# Output of a DFT surrogate for real and hypothetical materials (not first-principles results)

[ML-DFT-r2SCAN] TbMoO4Br (space group C2/m), at a temperature of 300 K: isotopically pure lattice thermal conductivity = 1.48 W/(m K)
[ML-DFT-r2SCAN] Zr4RhSb (space group I422): plasma energy in r2SCAN = 2.68 eV
[ML-r²SCAN, from the Fermi surface] Li2Sr3Ta4O13 (space group I4/mmm): mean plasma frequency = 3.18 eV
[ML-DFT-r2SCAN] amorphous Sn74Mo26 oxide (remark: a learned potential made the glass): static dielectric constant = 14.5
[ML-r²SCAN+U] Ca4Eu2MgSiO9 (space group P1), (-111) surface: surface energy = 0.90 J/m²
[ML-r²SCAN+rVV10 with HSE06 band edges] Cd(0001)–monolayer MoSi2N4 interface (remark: this method failed a lab check): electron barrier = 0.08 eV
[ML-r²SCAN with HSE06's shift] amorphous B19.7Si12.9Al3.4Ca1.9O62.2 (remark: a learned potential made the glass; this method failed a lab check): estimated Tauc gap = 7.57 eV
[ML-r²SCAN+U and HSE06] Sc2V3O8 (space group P-4n2): static dielectric constant = 23.4
[ML-RPBE] ZnHfO3 (space group Cmme), (010) face: adsorption energy of H by RPBE = 0.72 eV
[ML-r²SCAN+rVV10] ordered YTe0.5Se0.5 (space group R-3m), (01-12) face: work function = 3.24 eV
[ML-r²SCAN+rVV10 with HSE06 band edges] R-3m YOF(0001) on P-3m1 MgCl2(0001): valence offset (film less substrate) = 1.73 eV
[ML-r²SCAN+rVV10 with HSE06 band edges] C49 ZrSi2(001) contact on PbFCl-type BaHCl(001) (remark: this method failed a lab check): electron barrier = 1.93 eV